These calculated values have been blurred a little, so none is exact

1. quartz (SiO2) [P3221], complex of a Zr atom occupying a Si site and a Cu atom at an interstitial site: approximate HSE06 binding energy (positive if they attract) (Zr_Si(0) + Cu_i(+1) → Zr_Si–Cu_i(+1)) 0.3 eV
2. monoclinic HfO2, Mg_Hf substitutional defect with the N-on-O substitution as its nearest neighbour: approximate HSE06 transition level above valence band (+1/0) 2.47 eV